Surrogate-model predictions for possibly hypothetical materials.

1. Fe₂₁O₂₃ [No. 1], evaluated at temperature T = 300 K: ML-r²SCAN+U lattice contribution to thermal conductivity in the isotopically pure limit 4.6 W/m-K